Output of a DFT surrogate for possibly hypothetical materials (not simulated directly):

We ran ML-r2SCAN on GdMgPd4Al2 (R-3m) and found that its bulk modulus is 110 GPa.
We ran ML-r2SCAN on ZrReB₄ (Pbam) and found that its electronic DOS at the Fermi energy is 0.224 per eV per atom.
When Mg₂HgRh₆S₁₂ (R3̄m) is calculated with ML-r2SCAN, the elastic anisotropy index Aᵁ is 0.43.
We ran ML-r2SCAN on ZrFe₅Cu₄Pd₄ (I4/mmm) and found that its reflectivity (633 nm) is 58.5 %.
We ran ML-r2SCAN on HgSiCl₆ (R3̄) and found that its estimated min. direct gap (incl. SOC) is 2.88 eV.
We ran ML-r2SCAN+rVV10 on Ba2GaBiAs (P21/m) and found that its imaginary part of the interband dielectric function at 3 eV is 9.6.
When Ti3CrSiB2 (Cmmm) is calculated with ML-r2SCAN, the mean phonon frequency is 360 cm-1.
We ran ML-r2SCAN on Ba₃SnO₅ (P6₃mc) (at 300 kelvin) and found that its coherences' conductivity κC as a percentage of total lattice thermal conductivity is 22.6.